Rough figures, taken from calculations and perturbed at random

Compound  Case  Functional  Binding energy (positive if they attract) (Fermi level at the conduction band's bottom) [eV]
diamond cubic Si  pair made of a F interstitial defect and substitutional Au (Fᵢ–Au_{Si})  approximate HSE06  0.18